Surrogate-model predictions

film of Pm-3m AuZn (110) on F-43m GaAs (110) by surrogate r²SCAN+rVV10 (remark: this method failed a lab check: work of separation) -> work of separation per unit area 1.39 J/m^2
film of Pnma Ir₂Si (100) on Pm-3m CuAu₃ (100) by surrogate r²SCAN+rVV10 -> work of separation per unit area 3.64 J/m^2
film of Fm-3m VH₂ (110) on P6/mmm ZrB₂ (10-11) by surrogate r²SCAN+rVV10 -> work of separation per unit area 3.26 J/m^2
film of Fd-3m YRh₂ (110) on Fd-3m LaRh₂ (110) by surrogate r²SCAN+rVV10 -> work of separation per unit area 4.27 J/m^2
film of P6₃/mmc V₂AlC (0001) on Fm-3m PbS (100) by surrogate r²SCAN+rVV10 (remark: this method failed a lab check: work of separation) -> work of separation per unit area 3.18 J/m^2
P4/mmm FePd(001) on P63/mmc Mg(0001) by surrogate r²SCAN+rVV10 -> work of separation per unit area 2.98 J/m^2
film of Fm-3m Co₂MnSi (110) on F-43m YPtSb (110) by surrogate r²SCAN+rVV10 (remark: this method failed a lab check: work of separation) -> work of separation per unit area 2.56 J/m^2
Li (110)/Al₂O₃ (01−12) (corundum type) by surrogate r²SCAN+rVV10 (remark: this method failed a lab check: a work of adhesion's change between two substrates) -> interface separation energy 1.22 J/m^2
Pbca HfO2(010) on I-43d Sc4C3(100) by surrogate r²SCAN+rVV10 -> work of separation per unit area 2.69 J/m^2
film of Pm-3m TbHg (111) on R-3m B₆O (0001) by surrogate r²SCAN+rVV10 (remark: this method failed a lab check: work of separation) -> work of separation per unit area 3.5 J/m^2
film of R-3m MoB₂ (01-12) on C2/m NbTe₂ (10-1) by surrogate r²SCAN+rVV10 -> work of separation per unit area 1.39 J/m^2
film of Pnma NiGe (101) on P2₁ AsS₂ (100) by surrogate r²SCAN+rVV10 (remark: this method failed a lab check: work of separation) -> work of separation per unit area 1.47 J/m^2
P63/mmc Ti2GaC(0001) on P63/mmc Ho(10-10) by surrogate r²SCAN+rVV10 -> work of separation per unit area 3.11 J/m^2
film of P6/mmm MgB₂ (0001) on P2₁/c Co₂Al₉ (101) by surrogate r²SCAN+rVV10 -> work of separation per unit area 4.08 J/m^2
Pnnm Pd2B(010) on Pnma TlAgTe(100) by surrogate r²SCAN+rVV10 (remark: this method failed a lab check: work of separation) -> work of separation per unit area 1.4 J/m^2
P63/mmc MnSb(10-10) on R-3 ZnPtF6(12-32) by surrogate r²SCAN+rVV10 (remark: this method failed a lab check: work of separation) -> work of separation per unit area 1.41 J/m^2
P-6m2 TaN(10-10) on I41/amd WB(001) by surrogate r²SCAN+rVV10 -> work of separation per unit area 1.56 J/m^2
Pnma Sb2S3(100) on Pna21 CdP2(100) by surrogate r²SCAN+rVV10 -> work of separation per unit area 0.35 J/m^2
film of F-43m ScNiSb (100) on I4₁/amd ThCl₄ (001) by surrogate r²SCAN+rVV10 -> work of separation per unit area 0.76 J/m^2
R-3m PdCoO2(0001) on Pm-3m CsCl(100) by surrogate r²SCAN+rVV10 (remark: this method failed a lab check: work of separation) -> work of separation per unit area 0.91 J/m^2
Pbcn Mo2C(111) on P63/mmc AuSn(10-10) by surrogate r²SCAN+rVV10 -> work of separation per unit area 2.64 J/m^2
film of I-42d CuInTe₂ (110) on Pm-3m BaZrO₃ (110) by surrogate r²SCAN+rVV10 -> work of separation per unit area 0.97 J/m^2
film of P2₁3 CoSi (100) on Pm-3m HfRu (110) by surrogate r²SCAN+rVV10 -> work of separation per unit area 4.16 J/m^2
film of Fm-3m Rh (100) on I4/mcm KInTe₂ (110) by surrogate r²SCAN+rVV10 (remark: this method failed a lab check: work of separation) -> work of separation per unit area 2.15 J/m^2